Rough figures, taken from calculations and perturbed at random

Formula & Symmetry & Case & Functional & Remark & Result \\
\hline
wurtzite AlN & P63mc & nearest-neighbor pair of a vacant Al site and Ca replacing an Al atom & approximate HSE06 & Ca_Al–v_Al can rearrange into a lower defect; v_Al can rearrange into a lower defect & pair binding energy at total charge -3 -0.63 eV \\
polar orthorhombic HfO2 & - & Sc substituting for Hf directly beside a single Ti atom replacing Hf & approximate HSE06 & the host may rearrange around Sc_Hf–Ti_Hf(+2); the host may rearrange around Sc_Hf(+1) & pair binding energy at total charge +2 0.21 eV \\
periclase (MgO) & - & complex of substitutional Ga on the Mg sublattice and a vacant O site & approximate HSE06 & - & energy lowering upon pairing, Ga_Mg(+1) + v_O(+1) → Ga_Mg–v_O(+2) -0.46 eV \\
zinc-blende ZnS & - & first-neighbour pair formed by substitutional Cl on the S site and one Ag atom in place of a host Zn atom & approximate HSE06 & - & binding energy (positive if they attract) (Ag_Zn(0) + Cl_S(+1) → Ag_Zn–Cl_S(+1)) 0.62 eV \\
4H-SiC & P63mc & nearest-neighbour pair of a vacancy on the Si sublattice and the C vacancy & approximate HSE06 & v_Si can rearrange into a lower defect & binding energy (positive if they attract) (v_C(0) + v_Si(-3) → v_C–v_Si(-3)) 3.41 eV \\
alpha-Al2O3 & R-3c & first-neighbour pair formed by the C-on-O substitution and one F atom in place of a host O atom & approximate HSE06 & C_O–F_O(+7) has rearranged away from the named sites; C_O–F_O(+7) may not be converged; C_O(+6) may not be converged & binding energy (positive if they attract) (C_O(+6) + F_O(+1) → C_O–F_O(+7)) -1.64 eV \\
alpha-quartz SiO2 & P3221 & P_Si-O_i complex & approximate HSE06 & - & charge-neutral pair binding energy 4.24 eV \\
sphalerite ZnTe & - & nearest-neighbor pair of an extra, interstitial H atom and a P_Te substitution & approximate HSE06 & - & binding energy in the neutral charge state 2.86 eV \\
zinc-blende InP & - & Se atom occupying a P site paired with substitutional Se on the P sublattice & approximate HSE06 & - & complex binding energy with E_F at the conduction band's bottom 0 eV \\
cubic Y2O3 & Ia-3 & F_O-Ge_Y complex & approximate HSE06 & - & pair binding energy (F_O(-1) + Ge_Y(-1) → F_O–Ge_Y(-2)) 1.59 eV \\
β-Si3N4 & - & H_i interstitial beside P in place of one Si atom & approximate HSE06 & - & reaction energy gain for P_Si(+1) + H_i(+1) → P_Si–H_i(+2) -0.67 eV \\
hafnon, HfSiO4 & - & nearest-neighbor pair of a vacancy on the Hf site and Si substituting for Hf & approximate HSE06 & Si_Hf–v_Hf(-4) may not be converged; v_Hf(-4) may not be converged & binding energy (positive if they attract) (Si_Hf(0) + v_Hf(-4) → Si_Hf–v_Hf(-4)) 3.23 eV \\
diamond-cubic Ge & Fd-3m & complex of an As atom occupying a Ge site and Bi replacing a Ge atom & approximate HSE06 & - & binding energy of the complex formed via As_Ge(+1) + Bi_Ge(+1) → As_Ge–Bi_Ge(+2) -0.18 eV \\
rutile GeO2 & - & missing oxygen atom beside antimony at a germanium site & approximate HSE06 & - & charge-conserving binding energy for Sb_Ge(+1) + v_O(+2) → Sb_Ge–v_O(+3) -1.78 eV \\
monoclinic ZrO2 & - & Al_Zr-Ge_Zr pair & approximate HSE06 & - & neutral complex dissociation energy 0.48 eV \\
hexagonal BN & - & single C atom replacing N with the C_N substitutional defect as its nearest neighbour & approximate HSE06 & - & binding energy evaluated at the conduction band's bottom -1.14 eV \\